Formula, Symmetry, Method, E_ads of CO (BEEF-vdW) [eV]
HfMo2(311) surface, Fd-3m, "ML-BEEF-vdW, on RPBE's structures", -2.9